Machine-learning estimates, not calculations

## hcp Ru, substitutional Hf on the Ru sublattice diffusing with a Ru vacancy
estimated r2SCAN results
hopping barrier for long-range diffusion: 2.53 eV

## monoclinic ZrO2, O monovacancy paired with a single Co interstitial at nearest-neighbour distance
ML-predicted HSE06 results
binding energy of the -2 complex: 1.12 eV

## rutile TiO2, interstitial Pt atoms, q = 0
surrogate r2SCAN results
activation energy for migration: 1.02 eV

## InGaZnO4 (P2/m), W_Ga-H_i pair, an ordered alloy
ML-estimated HSE06 results
pair binding energy (W_Ga(+1) + H_i(+1) → W_Ga–H_i(+2)): -0.19 eV

## β-Si3N4 (P63/m), nearest-neighbour pair of substitutional Li on the Si site and the Li interstitial
ML-predicted HSE06 results
remark: shallow levels aren't counted
transition level above valence band (-1/-2): 1.7 eV

## β-Ga2O3, Na-on-Ga substitution paired with the Cu_Ga substitutional defect at nearest-neighbour distance
surrogate HSE06 results
remark: shallow levels aren't counted
energy of the +1/0 transition above the valence band top: 0.63 eV

## h-BN (P63/mmc), Ta on B's site next to interstitial O
ML-HSE06 results
pair binding energy for a Fermi level at the conduction band's bottom: 1.36 eV

## α-quartz SiO2, first-neighbour pair formed by an interstitial Na atom and Y on the Si sublattice
ML-predicted HSE06 results
remark: shallow levels aren't counted
CBM-referenced depth of ε(+2/+1): 7.6 eV